Ge(100)–Pt$_{3}$Sn interface; ML-r2SCAN with HSE06 band edges (remark: this method failed a lab check); n-SBH: 0.66 eV
AlGaN$_{2}$(0001)–Mo interface; ML-r2SCAN with HSE06 band edges (remark: this method failed a lab check); n-SBH: 1.60 eV
Ag3Sn on InAlAs2(001); ML-r2SCAN with HSE06 band edges (remark: this method failed a lab check); n-SBH: 0.69 eV
AlN(000$\bar{1}$)–V$_{3}$Pt interface; ML-r2SCAN with HSE06 band edges (remark: this method failed a lab check); n-SBH: 2.28 eV
NbS on InGaAs2(001); ML-r2SCAN with HSE06 band edges (remark: this method failed a lab check); n-SBH: -0.07 eV
AlP(001)–MoNi$_{4}$ interface; ML-r2SCAN with HSE06 band edges (remark: this method failed a lab check); n-SBH: 0.79 eV
YCu5 on CdTe(110); ML-r2SCAN with HSE06 band edges (remark: this method failed a lab check); n-SBH: -0.04 eV
H-terminated diamond(110)–PtCoO$_{2}$ interface; ML-r2SCAN with HSE06 band edges (remark: this method failed a lab check); n-SBH: 4.91 eV
ZrPt3 on Ga2AsP(110); ML-r2SCAN with HSE06 band edges (remark: this method failed a lab check); n-SBH: 1.02 eV
ZrIr2 on Si(110), with segregated Sb; ML-r2SCAN with HSE06 band edges (remark: this method failed a lab check); n-SBH: 0.42 eV
WB2 on Ge(001); ML-r2SCAN with HSE06 band edges (remark: this method failed a lab check); n-SBH: 0.58 eV
GaSb(110)–Nb$_{5}$Si$_{3}$ interface; ML-r2SCAN with HSE06 band edges (remark: this method failed a lab check); n-SBH: 0.31 eV
Ti5Te4 on 4H-SiC(0001); ML-r2SCAN with HSE06 band edges (remark: this method failed a lab check); n-SBH: 0.86 eV
Ge(110)–Ni interface; ML-r2SCAN with HSE06 band edges (remark: this method failed a lab check); n-SBH: 0.57 eV
YS on Si(001); ML-r2SCAN with HSE06 band edges (remark: this method failed a lab check); n-SBH: 0.51 eV
AlN(10$\bar{1}$0)–ZrSi$_{2}$ interface; ML-r2SCAN with HSE06 band edges (remark: this method failed a lab check); n-SBH: 2.34 eV
diamond(111)–NbB interface; ML-r2SCAN with HSE06 band edges (remark: this method failed a lab check); n-SBH: 4.26 eV
Si(111)–RhO$_{2}$ interface; ML-r2SCAN with HSE06 band edges (remark: this method failed a lab check); n-SBH: 0.54 eV
H-terminated diamond(111)–TaAl$_{3}$ interface; ML-r2SCAN with HSE06 band edges (remark: this method failed a lab check); n-SBH: 4.79 eV
4H-SiC(0001)–Au$_{2}$Pb interface; ML-r2SCAN with HSE06 band edges (remark: this method failed a lab check); n-SBH: 1.57 eV
ScAl3 on AlN(000-1); ML-r2SCAN with HSE06 band edges (remark: this method failed a lab check); n-SBH: 1.94 eV
AlN(10$\bar{1}$0)–Zr$_{3}$Ir interface; ML-r2SCAN with HSE06 band edges (remark: this method failed a lab check); n-SBH: 2.57 eV
InGaP$_{2}$(001)–ZrZn$_{2}$ interface; ML-r2SCAN with HSE06 band edges (remark: this method failed a lab check); n-SBH: 0.71 eV
AlGaAs$_{2}$(001)–OsO$_{2}$ interface; ML-r2SCAN with HSE06 band edges (remark: this method failed a lab check); n-SBH: 1.21 eV
In$_{2}$AsP(110)–YSi interface; ML-r2SCAN with HSE06 band edges (remark: this method failed a lab check); n-SBH: -0.19 eV
AlGaAs$_{2}$(001)–MnCu$_{2}$Al interface; ML-r2SCAN with HSE06 band edges (remark: this method failed a lab check); n-SBH: 0.85 eV
SiGe(110)–YRh$_{5}$ interface; ML-r2SCAN with HSE06 band edges (remark: this method failed a lab check); n-SBH: 0.75 eV
ZnO(10$\bar{1}$0)–Pd$_{2}$Ge interface; ML-r2SCAN with HSE06 band edges (remark: this method failed a lab check); n-SBH: 0.14 eV
ScNi5 on AlN(0001); ML-r2SCAN with HSE06 band edges (remark: this method failed a lab check); n-SBH: 3.15 eV
4H-SiC(0001)–AuPb$_{2}$ interface; ML-r2SCAN with HSE06 band edges (remark: this method failed a lab check); n-SBH: 1.44 eV
Ge(110)–Sc$_{3}$RuC$_{4}$ interface; ML-r2SCAN with HSE06 band edges (remark: this method failed a lab check); n-SBH: 0.49 eV
InAlP$_{2}$(001)–CrSi interface; ML-r2SCAN with HSE06 band edges (remark: this method failed a lab check); n-SBH: 1.09 eV